Estimates for ideal, clean interfaces

[estimated r2SCAN+rVV10] trigonal Ti₃O(101̄1)/TiO₂(112) (I4₁/amd) junction (remark: this method failed a lab check: work of separation): work of separation = 2.72 J/m²
[estimated r2SCAN+rVV10] hexagonal Pt₂B(0001)/rhombohedral LaAlO₃(112̄0) junction (remark: this method failed a lab check: work of separation): work of separation = 1.34 J/m²